These calculated values have been blurred a little, so none is exact

We ran approximate HSE06 hybrid DFT on Al on Hf's site next to N on O's site in monoclinic HfO2 in P21/c and found that its transition level (2+/2−) above E_v is 2.4 eV.

When the vacancy–boron complex (V_Al–B_Al) in wurtzite AlN in P63mc, no. 186 is calculated with approximate HSE06 hybrid DFT (remark: B_Al–v_Al can rearrange into a lower defect), the double acceptor level (−/2−) above E_v is 2.26 eV.